# Surrogate-model predictions for real and hypothetical materials (not first-principles results)

Calculations on the In₀.₁₂₅Ga₀.₈₇₅As₀.₁₂₅Sb₀.₈₇₅/AlAs₁₋ₓSbₓ (x = 0.375) interface (substrate: ZnS₀.₁₂₅Te₀.₈₇₅(110)) with ML-HSE06 + spin-orbit coupling (remark: this method failed a lab check) yield a conduction-band offset (second layer minus the first layer) of 0.23 eV. With ML-HSE06 + spin-orbit coupling, we obtain for In0.375Ga0.625As0.875Sb0.125/AlAs0.1875Sb0.8125 on InP(001) (remark: this method failed a lab check) a conduction-band offset (second layer minus the first layer) of 0.83 eV. With ML-HSE06 + spin-orbit coupling, we obtain for the Si₀.₄₃₇₅Ge₀.₄₃₇₅Sn₀.₁₂₅/Ge interface (substrate: Si(001)) (remark: this method failed a lab check) a conduction-band offset (second layer minus the first layer) of 0.26 eV. With ML-HSE06 + spin-orbit coupling, we obtain for the Al₀.₉₃₇₅Ga₀.₀₆₂₅As₀.₁₈₇₅P₀.₈₁₂₅/InₓAl₁₋ₓAs (x = 0.0625) interface (substrate: GaP(001)) (remark: this method failed a lab check) a conduction-band offset (second layer minus the first layer) of 0.06 eV. Calculations on Ge/Ge on GaAs(110) with ML-HSE06 + spin-orbit coupling (remark: this method failed a lab check) yield a conduction-band offset (second layer minus the first layer) of 0.00 eV. Calculations on Hg0.125Mg0.875Te/MgTe on In0.375Al0.625Sb(001) with ML-HSE06 + spin-orbit coupling (remark: this method failed a lab check) yield a conduction-band offset (second layer minus the first layer) of 0.43 eV. Calculations on the Ge/Zn₀.₆₂₅Mg₀.₃₇₅S₀.₆₈₇₅Se₀.₃₁₂₅ interface (substrate: Ge(110)) with ML-HSE06 + spin-orbit coupling (remark: this method failed a lab check) yield a conduction-band offset (second layer minus the first layer) of 0.14 eV. With ML-HSE06 + spin-orbit coupling, we obtain for the Si₁₋ₓGeₓ (x = 0.4375)/Si₁₋ₓGeₓ (x = 0.5) interface (substrate: Si₀.₈₇₅Ge₀.₁₂₅(001)) (remark: this method failed a lab check) a conduction-band offset (second layer minus the first layer) of 0.03 eV. With ML-HSE06 + spin-orbit coupling, we obtain for the GaAs/In₀.₆₂₅Al₀.₂₅Ga₀.₁₂₅As₀.₂₅P₀.₇₅ interface (substrate: GaAs(001)) (remark: this method failed a lab check) a conduction-band offset (second layer minus the first layer) of 0.12 eV. With ML-HSE06 + spin-orbit coupling, we obtain for Zn0.9375Cd0.0625S0.625Te0.375/GaAs0.125P0.875 on GaAs0.5625P0.4375(110) (remark: this method failed a lab check) a conduction-band offset (second layer minus the first layer) of 0.10 eV. Calculations on Al0.625Ga0.375As0.375P0.625/InP on GaAs(001) with ML-HSE06 + spin-orbit coupling (remark: this method failed a lab check) yield a conduction-band offset (second layer minus the first layer) of -0.20 eV. With ML-HSE06 + spin-orbit coupling, we obtain for Si0.15625Ge0.84375/Si0.21875Ge0.6875Sn0.09375 on Si(001) (remark: this method failed a lab check) a conduction-band offset (second layer minus the first layer) of -0.10 eV.